Machine-learning estimates, not calculations

Calculations on cubic PdCu₃(110) on cubic Nb₃Ge(110) with estimated r²SCAN+rVV10 yield a work of separation of 4.4 J/m².

Calculations on tetragonal YB₄(001) on monoclinic Nb₂Se(001) with estimated r²SCAN+rVV10 yield a work of separation of 1.79 J/m².

Calculations on Pm-3m AuZn(100) on P63/mmc Be(10-10) with estimated r²SCAN+rVV10 yield a work of separation of 2.6 J/m².

With estimated r²SCAN+rVV10, we obtain for hexagonal Tm(101̄0) on tetragonal Nb₂₁S₈(110) a work of separation of 3.19 J/m².

Calculations on cubic YZn(110) on hexagonal LaCu₂(101̄1) with estimated r²SCAN+rVV10 yield a work of separation of 2.05 J/m².

With estimated r²SCAN+rVV10, we obtain for orthorhombic Pd₃Te₂(010) on orthorhombic LaRh(010) a work of separation of 2.23 J/m².

With estimated r²SCAN+rVV10, we obtain for rhombohedral Bi₄Se₃(0001) on B₂₇-TiB(001) a work of separation of 2.39 J/m².

With estimated r²SCAN+rVV10, we obtain for cubic TmMg(110) on oP₁₀-CrB₄(101) a work of separation of 3.38 J/m².